According to ML-r²SCAN, the Ba_Mg + Mg_Ba antisite pair in tetragonal BaCaMg2 intermetallic [P4/mmm, no. 123] (charge: 0) has a ΔE for site exchange of a nearby atom pair of 1.05 eV.

According to ML-r2SCAN+rVV10 with HSE06 band edges, P-6m2 WC(10-11) on R-3m Bi2Se3(0001) (remark: this method failed a lab check) has a barrier height ΦBn of -0.70 eV.

According to ML-r2SCAN+rVV10, LiB3O5(100) (Pna2_1) on Ta3N5(110) (Cmcm) (remark: this method failed a lab check) has a work of interfacial separation of 1.17 J m-2.

According to ML-RPBE, the (110) facet of tetragonal strontium gold scandium telluride (SrAuScTe3) [I4/mmm, no. 139] has a DFT (RPBE) adsorption energy for H* of 0.73 eV.

According to ML-r²SCAN, the (112) facet of tetragonal Cu3AsP [I4mm, no. 107] has an electron work function of 4.94 eV.

At the ML-r2SCAN on a learned potential's paths level, Vac_{O} migration in cubic zinc metatitanate [Pm-3m, no. 221] (ion charge: -2, path: the easiest) shows a migration energy of 0.57 eV.

According to ML-r2SCAN with HSE06 band edges, interstitial H in rhombohedral copper scandium oxide [R-3m, no. 166] (Δμ at the growth limit of lowest defect ΔHf) (remark: further charges may be stable) has a midgap formation energy of 1.73 eV.

According to ML-r²SCAN, amorphous Sb21As14Se65 (remark: a learned potential made the glass) has a static relative permittivity εr of 19.1.

At the ML-r2SCAN with HSE06's shift level, amorphous phosphorus-tellurium (9 at.% P and 91 at.% Te) (remark: a learned potential made the glass; this method failed a lab check) shows an estimated Tauc band gap of 0.46 eV.

At the ML-r²SCAN level, the (100) surface of CsBaCuSnSe4 [I-4] shows an ionization potential (IP) of 4.83 eV.

At the ML-r2SCAN with hybrid band edges level, Al0.6Sr0.4O1.3 in contact with 4H-SiC (remark: a learned potential made the glass; this method failed a lab check) shows a ΔEc (insulator relative to the semiconductor) of 0.70 eV.

At the ML-r2SCAN+rVV10 with HSE06 band edges level, Ca3Ti2O7(110) (Cmc2_1)/SnO2(101) (P4_2/mnm) shows a VBM of the film relative to the substrate of 0.03 eV.

According to ML-r²SCAN, monoclinic thallium neodymium telluride (TlNd3Te2) [C2/m, no. 12] has a rigidity modulus of 28.7 GPa.

At the ML-r²SCAN level, tetragonal La6Y6ScSiNi [I4mm, no. 107] shows a formation energy of -0.12 eV atom⁻¹.

At the ML-HSE level, Ta vacancy in CsTaWN4 [P1] (remark: further charges may be stable) shows a (0/−) CTL above the VBM of 2.12 eV.

According to ML-r²SCAN, Y2CuSbTe5 [Pnma] has an optical permittivity ε_opt of 15.2.